Crystal, Space group, Case, Method, Work function Φ [eV]
Sn2WO4, P42/mcm, (102) surface, ML-r2SCAN, 4.04
orthorhombic BaGa2Al (101) surface, "Pnma, No. 62", -, ML-r2SCAN, 2.33